crystal & space group & theory & static dielectric constant κ \\
\hline
BaTiTeO6 & P-31c & ML-r²SCAN & 13.1 \\
Ge4Hf5O18 & No. 15 & ML-r²SCAN & 15.6 \\
Y2Ge3Te6 & C2/m & ML-r²SCAN+rVV10 and HSE06 & 73 \\
LaCrTeO6 & No. 33 & ML-r²SCAN+U and HSE06 & 13.4 \\
La2Cu(SO4)2(TeO3)2 & No. 2 & ML-r²SCAN and HSE06 & 10.2 \\
Ba4FeTi2O10 & No. 64 & ML-r²SCAN+U and HSE06 & 25.1 \\
Sr2Bi6O13 & No. 2 & ML-r²SCAN+U and HSE06 & 29.2 \\
Ag8MgZn15B8O32 & No. 82 & ML-r²SCAN & 10.4 \\
LiCa3Fe4F21 & No. 15 & ML-r²SCAN+U, with HSE06's ε∞ & 7.0 \\
FePtInO5 & No. 2 & ML-r²SCAN+U and PBEsol+U & 15.8 \\
Mg2Nb3Ni3AsO15 & P-3m1 & ML-r²SCAN, with HSE06's ε∞ & 15.4 \\
Tl2WPt3O9 & No. 176 & ML-r²SCAN & 16.0 \\
As2FeS4 & No. 227 & ML-r²SCAN and HSE06 & 42.7 \\
Gd3Ga5O12 & Ia-3d & ML-HSE06+D3 & 13.0 \\
thallium metavanadate & No. 62 & ML-r²SCAN+U and HSE06 & 15.0 \\
AcMoN3 & No. 15 & ML-r²SCAN & 18.0 \\
Hf15TiO32 & Im-3m & ML-r²SCAN & 33.2 \\
Nd7Mn9O28 & Pm & ML-r²SCAN & 25.2 \\
Ac2BeO4 & No. 14 & ML-r²SCAN & 27.9 \\
CaLa2RuO6 & No. 14 & ML-r²SCAN & 22.4 \\
Co2FeF8 & Fmm2 & ML-r²SCAN+U and HSE06 & 8.1 \\
YbSc3(BO3)4 & No. 2 & ML-r²SCAN and HSE06 & 12.7 \\
WTe2O7 & No. 31 & ML-r²SCAN+D4 & 17.7 \\
Ca4Ti3O10 & No. 5 & ML-HSE06 & 78 \\